Estimates for ideal, clean interfaces

Within estimated r2SCAN+rVV10, a tetragonal NbP(103)/orthorhombic LaRh(010) stack is found to have a work of separation per unit area of 2.14 J m⁻². Within estimated r2SCAN+rVV10, a cubic ScPd3(110)/L12 NbRh3(110) stack is found to have a work of separation per unit area of 5.36 J m⁻². AgMg(110) on Ta2O5(100) (B-type pentoxide structure) was studied in estimated r2SCAN+rVV10 (remark: this method failed a lab check: a work of adhesion's change between two substrates), where its interface separation energy equals 1.13 J m⁻². Fm-3m VH2(111) on R-3c LaAlO3(0001) was studied in estimated r2SCAN+rVV10 (remark: this method failed a lab check: work of separation), where its work of separation per unit area equals 0.81 J m⁻². Within estimated r2SCAN+rVV10, an A15 Nb3Te(110)/tetragonal CdZnTe2(112) [zincblende (110)] stack (remark: this method failed a lab check: work of separation) is found to have a work of separation per unit area of 2.09 J m⁻². a tetragonal TiGa3(101)/orthorhombic RuB2(001) stack was studied in estimated r2SCAN+rVV10, where its work of separation per unit area equals 3.88 J m⁻². Pnma YF3(101) on P63/mmc TlInS2(0001) was studied in estimated r2SCAN+rVV10, where its work of separation per unit area equals 0.28 J m⁻². a hexagonal Mg(10-11)/h-YInO3(10-10) stack was studied in estimated r2SCAN+rVV10 (remark: this method failed a lab check: work of separation), where its work of separation per unit area equals 1.87 J m⁻². Within estimated r2SCAN+rVV10, Fm-3m YH2(111) on P63/mmc MoSe2(0001) (remark: this method failed a lab check: work of separation) is found to have a work of separation per unit area of 0.72 J m⁻². Within estimated r2SCAN+rVV10, a B2 TbMg(100)/cubic antiperovskite K3AuO(110) stack (remark: this method failed a lab check: work of separation) is found to have a work of separation per unit area of 1.13 J m⁻². a monoclinic Al2O3(100)/orthorhombic KNbO3(100) stack was studied in estimated r2SCAN+rVV10, where its work of separation per unit area equals 0.71 J m⁻². Mg(0001) on Ta2B(101) (CuAl2 structure) was studied in estimated r2SCAN+rVV10 (remark: this method has passed no lab check, and failed one on pairs that react), where its interface separation energy equals 2.56 J m⁻².